Estimates for ideal, clean interfaces

We ran ML-predicted r²SCAN+rVV10 on cubic Nb3Pt(110) grown on η′-Cu6Sn5(100) and found that its work of separation is 3.5 J/m².
When Zr(0001) on δ-MoN-structured MoN(10−10) is calculated with ML-predicted r²SCAN+rVV10 (remark: this method has passed no lab check, and failed one on pairs that react), the work of separation is 4.2 J/m².
When hexagonal CrSi2(10-10) grown on zircon-type HfSiO4(101) is calculated with ML-predicted r²SCAN+rVV10, the work of separation is 1.8 J/m².
We ran ML-predicted r²SCAN+rVV10 on Pnma IrGe(101) on P6/mmm YSi2(11-20) and found that its work of separation is 2.5 J/m².